Machine-learning estimates, not calculations

ML-estimated hybrid DFT (HSE06) predicts that C on Si's site next to interstitial Co in 4H-SiC in P63mc has an E_b (positive means attraction) for C_Si^× + Co_i^•• ⇌ (C_Si–Co_i)^•• of 1.4 eV.

ML-estimated hybrid DFT (HSE06) gives vacancy-assisted diffusion of substitutional P on O sites in TiO2 in P42/mnm, no. 136 (rutile, q = +1) a migration barrier of 1.74 eV.

surrogate hybrid DFT (HSE06) gives Sr_i diffusion in Si (q = +2) a migration barrier of 1.6 eV.

surrogate hybrid DFT (HSE06) predicts that La on Hf's site next to interstitial Cr in monoclinic HfO2 in P21/c (remark: shallow levels aren't counted) has a triple acceptor level (2-/3-) above E_v of 5.68 eV.

ML-DFT (r2SCAN) predicts that Al migration by the interstitial mechanism in ZnS in F-43m (zinc-blende, charge +1) has a migration barrier of 1.06 eV.

ML-estimated hybrid DFT (HSE06) gives Be on B's site next to interstitial Co in h-BN in P63/mmc an E_b (positive means attraction) for Be_B′ + Co_i^•• ⇌ (Be_B–Co_i)^• of 2.97 eV.

surrogate hybrid DFT (HSE06) predicts that Nb on the In site next to Zn on the In site in bixbyite In2O3 (remark: shallow levels aren't counted) has a double donor level (2+/+) above E_v of 0.19 eV.

ML-hybrid DFT (HSE06) gives Ga on the O site next to S on the O site in monoclinic ZrO2 an E_b (positive means attraction) for Ga_O^••••• + S_O^× ⇌ (Ga_O–S_O)^••••• of 1.16 eV.

ML-estimated hybrid DFT (HSE06) gives Ge on the Mo site next to Nb on the Mo site in 2H-MoS2 an E_b (positive means attraction) for neutral pair from neutral constituents of -0.07 eV.

ML-estimated DFT (r2SCAN) predicts that Sb_i diffusion in TaLiO3 in R3c, no. 161 (rhombohedral, q = +1) has a migration barrier of 1.07 eV.

ML-predicted hybrid DFT (HSE06) gives As on the O site next to Mg on the Si site in low quartz (SiO2) (remark: shallow levels aren't counted) a triple donor level (3+/2+) above E_v of 1.6 eV.

ML-estimated hybrid DFT (HSE06) gives vacancy-assisted diffusion of substitutional Ti on B sites in BAs in F-43m, no. 216 (zinc-blende, q = 0) a migration barrier of 4.22 eV.